{"formula": "AgH₂PO₄", "sg": "Pna2₁", "xc": "ML-r²SCAN", "mean longitudinal optical phonon energy [meV]": 53.6}
{"formula": "NaLaHfO4", "sg": "P4/nmm", "xc": "ML-r²SCAN", "mean longitudinal optical phonon energy [meV]": 56.3}
{"formula": "SrAgScSeS2", "sg": "Cmcm", "xc": "ML-r²SCAN", "mean longitudinal optical phonon energy [meV]": 29.2}
{"formula": "Nb₄Pb₃O₁₃", "sg": "R3m", "xc": "ML-r²SCAN", "mean longitudinal optical phonon energy [meV]": 62.0}
{"formula": "RhBrCl", "sg": "C2/m", "xc": "ML-r2SCAN+rVV10 and r2SCAN", "mean longitudinal optical phonon energy [meV]": 26.9}
{"formula": "ZrBi₂O₅", "sg": "P-1", "xc": "ML-r²SCAN", "mean longitudinal optical phonon energy [meV]": 56.2}
{"formula": "Li4HfTe4", "sg": "Pnma", "xc": "ML-r²SCAN", "mean longitudinal optical phonon energy [meV]": 28.5}
{"formula": "Ba₅Al₃O₉Br", "sg": "C222₁", "xc": "ML-r²SCAN", "mean longitudinal optical phonon energy [meV]": 38.5}
{"formula": "Ag₂BaTe₂", "sg": "I4/mmm", "xc": "ML-r2SCAN+rVV10 and r2SCAN", "mean longitudinal optical phonon energy [meV]": 14.0}
{"formula": "HfKClO₆", "sg": "P6₃22", "xc": "ML-r²SCAN", "mean longitudinal optical phonon energy [meV]": 49.3}
{"formula": "MgZrPd2Bi2", "sg": "I-42d", "xc": "ML-r²SCAN", "mean longitudinal optical phonon energy [meV]": 20.9}
{"formula": "Sr₂Sb₂O₇", "sg": "Fd-3m", "xc": "ML-r²SCAN", "mean longitudinal optical phonon energy [meV]": 63.9}